## Sc3Nb28Fe6Re6 (C2/m, No. 12)
ML-r2SCAN meta-GGA results
g(E_F): 0.73 per eV per atom